Machine-learning estimates, not calculations

{"compound": "P63/mmc Hf2S(10-12) on C2/m Ni3Sn4(100)", "method": "ML-r²SCAN+rVV10", "work of separation [J/m²]": 3.58}
{"compound": "Pm-3m BaNbO3 (110) on top of Fm-3m Li2Te (111)", "method": "ML-r²SCAN+rVV10", "remark": "this method failed a lab check: work of separation", "work of separation [J/m²]": 0.67}
{"compound": "P3121 GeO2 (10-11) on top of R-3c AlF3 (10-14)", "method": "ML-r²SCAN+rVV10", "work of separation [J/m²]": 1.12}
{"compound": "Cmcm ZrSi2 (021) on top of R-3m RbTbSe2 (0001)", "method": "ML-r²SCAN+rVV10", "remark": "this method failed a lab check: work of separation", "work of separation [J/m²]": 0.37}
{"compound": "R-3m RbLaSe2 (10-14) on top of Pm-3m RbAu (100)", "method": "ML-r²SCAN+rVV10", "work of separation [J/m²]": 0.44}
{"compound": "Pa-3 CuS2 (100) on top of I4/mmm WSi2 (001)", "method": "ML-r²SCAN+rVV10", "work of separation [J/m²]": 1.74}
{"compound": "R-3m RbErO2 (10-14) on top of C2/c Ba2ZnO3 (001)", "method": "ML-r²SCAN+rVV10", "work of separation [J/m²]": 0.85}
{"compound": "P4/mmm Ba2Nb5O9(001) on P-3m1 ZrTe2(0001)", "method": "ML-r²SCAN+rVV10", "work of separation [J/m²]": 1.12}